Machine-learning estimates for real and hypothetical materials (not calculations)

Zn2GeSiP4 (I-4), C on P's site
functional: ML-hybrid DFT (HSE06)
remark: further charges may be stable
(1+/0) charge transition level above the VBM: 0.01 eV

P2(SnO3)3 (P21/c, #14), hydrogen at an interstitial site
functional: ML-hybrid DFT (HSE06)
remark: further charges may be stable
(1+/0) charge transition level above the VBM: 2.72 eV

spinel MgSc2Te4, lanthanum atom occupying a magnesium lattice site
functional: ML-r²SCAN with HSE06 band edges
remark: further charges may be stable
(1+/0) charge transition level above the VBM: 1.25 eV

C19H18N2 (P-1, #2), boron atom occupying a carbon lattice site
functional: ML-hybrid DFT (HSE06)
remark: further charges may be stable
(1+/0) charge transition level above the VBM: 0.46 eV

Ca3AsP2 (P-62m), O on As's site
functional: ML-hybrid DFT (HSE06)
remark: further charges may be stable
(1+/0) charge transition level above the VBM: 0.15 eV

calcium zinc oxide (CaZnO2) (Pna21, #33), vacancy on the oxygen sublattice
functional: ML-r²SCAN with HSE06 band edges
remark: further charges may be stable
(1+/0) charge transition level above the VBM: 2.38 eV

silver cadmium gallium selenide (AgCd2GaSe4) (I-42m, #121), indium atom occupying a cadmium lattice site
functional: ML-hybrid DFT (HSE06)
remark: further charges may be stable
(1+/0) charge transition level above the VBM: 1.44 eV

mercury zinc selenide (HgZn2Se3) (Cc, #9), scandium atom occupying a zinc lattice site
functional: ML-DD-RSH-CAM
remark: further charges may be stable
(1+/0) charge transition level above the VBM: 1.83 eV